Properties predicted by machine learning for possibly hypothetical materials.

Q: What does ML-r2SCAN with HSE06 band edges give for chlorine at the oxygen position (Cl_O) in C₇H₅IO (P2₁2₁2₁, no. 19) (remark: further charges may be stable)?
A: The (0/+1) thermodynamic transition level above the valence band edge is 1.39 eV.

Q: What does ML-r2SCAN+rVV10 give for amorphous AlNbOx (Al:Nb = 74:26) (remark: a learned potential made the glass)?
A: The E_form is -3.10 eV/atom.